Estimated by a model fitted to DFT

Pm-3n Mo3Si(100) on P63/mmc BaNiO3(11-20) | ML-r2SCAN+rVV10 (remark: this method failed a lab check: work of separation) | ideal work of separation: 3.51 J m-2
Ta (110)/BeS (100) interface | ML-r2SCAN+rVV10 (remark: this method failed a lab check: work of separation) | ideal work of separation: 2.07 J m-2
ZnCN2 (110)/ZnWO4 (010) interface | ML-r2SCAN+rVV10 | ideal work of separation: 0.61 J m-2
Fm-3m Ir2P(100) on Fm-3m La(100) | ML-r2SCAN+rVV10 | ideal work of separation: 4.53 J m-2
Fe3Al (100)/Ba3Nb2O8 (01-12) interface | ML-r2SCAN+rVV10 (remark: this method failed a lab check: work of separation) | ideal work of separation: 1.02 J m-2
monoclinic MoTe2 (001)/KNO3 (11-20) interface | ML-r2SCAN+rVV10 (remark: this method failed a lab check: work of separation) | ideal work of separation: 0.21 J m-2
GaP (110)/ZnGeN2 (010) interface | ML-r2SCAN+rVV10 | ideal work of separation: 1.77 J m-2
R-3c GaF3(10-14) on Fm-3m AgBr(110) | ML-r2SCAN+rVV10 | ideal work of separation: 0.55 J m-2
InAs (110)/RbBr (110) interface | ML-r2SCAN+rVV10 | ideal work of separation: 0.23 J m-2
Fm-3m Co2MnGa(100) on F-43m GaP(100) | ML-r2SCAN+rVV10 (remark: this method failed a lab check: work of separation) | ideal work of separation: 3.34 J m-2
TmMg (110)/TiO2 (101) [I4_1/amd] interface | ML-r2SCAN+rVV10 (remark: this method failed a lab check: work of separation) | ideal work of separation: 2.67 J m-2
ZrB2 (10-11)/Pb (111) interface | ML-r2SCAN+rVV10 | ideal work of separation: 1.74 J m-2
Pmmn Cu3Al(100) on R-3m CdCl2(0001) | ML-r2SCAN+rVV10 (remark: this method failed a lab check: work of separation) | ideal work of separation: 0.23 J m-2
Ge2ON2 (110)/TiO2 (112) [I4_1/amd] interface | ML-r2SCAN+rVV10 | ideal work of separation: 1.98 J m-2
cubic CdSe (110)/RbTmO2 (10-14) interface | ML-r2SCAN+rVV10 | ideal work of separation: 0.52 J m-2
Pnma SnS(100) on Cmcm CaSO4(100) | ML-r2SCAN+rVV10 | ideal work of separation: 0.3 J m-2
Ni5Ge3 (110)/NiS (11-20) interface | ML-r2SCAN+rVV10 | ideal work of separation: 1.91 J m-2
P6/mmm TiB2(10-11) on Pm-3m RuAl(111) | ML-r2SCAN+rVV10 | ideal work of separation: 4.41 J m-2
R-3c Ni3C(01-12) on Pbcn Mo2C(010) | ML-r2SCAN+rVV10 | ideal work of separation: 5.12 J m-2
Ni3P (110)/TiAlN2 (001) [rock salt (100)] interface | ML-r2SCAN+rVV10 | ideal work of separation: 3.06 J m-2
P6/mmm YbSi2(11-20) on P6222 NbGe2(10-11) | ML-r2SCAN+rVV10 | ideal work of separation: 2.13 J m-2
Ta (110)/HfMo2 (110) interface | ML-r2SCAN+rVV10 | ideal work of separation: 4.61 J m-2
Cu (110)/VRh3 (110) interface | ML-r2SCAN+rVV10 | ideal work of separation: 3.96 J m-2
Au (100)/Ti (0001) interface | ML-r2SCAN+rVV10 | ideal work of separation: 4.31 J m-2